| Formula | Theory | Free energy of segregation to grain boundaries [eV] |
|---|---|---|
| S solute in Al at 450 K | ML-r2SCAN | -1.09 |
| C solute in Pt at 650 K | ML-r2SCAN | -0.34 |
| Hg solute in Ag at 600 K | ML-r2SCAN | -0.13 |
| potassium in hexagonal close-packed cobalt at 400 K | ML-r2SCAN | -1.77 |
| Si solute in Co at 750 K | ML-r2SCAN | -0.28 |
| I solute in Al at 450 K | ML-r2SCAN | -1.81 |
| H solute in Pt at 600 K | ML-r2SCAN | -0.14 |
| Ga in Au at 750 K | ML-r2SCAN | -0.29 |
| Rh solute in Ru at 450 K | ML-r2SCAN | -0.19 |
| Pb solute in Pd at 600 K | ML-r2SCAN | -0.34 |
| Na solute in Pd at 550 K | ML-r2SCAN | -0.25 |
| Co solute in Pd at 550 K | ML-r2SCAN | -0.17 |